ML-HSE06 predicts that Bi2(SO4)3 [R-3c] has a predicted electronic band gap of 5.58 eV.

ML-HSE06 with spin-orbit coupling predicts that Na3NdBr6 [P42/n] (remark: 4f levels left out) has a predicted electronic band gap of 5.16 eV.

ML-HSE06 gives Tc2BiPtRhO12 [P1] a predicted electronic band gap of 1.57 eV.

ML-G0W0 with spin-orbit coupling gives Cs2K5O2Cl3 [I4/mmm] a predicted electronic band gap of 3.24 eV.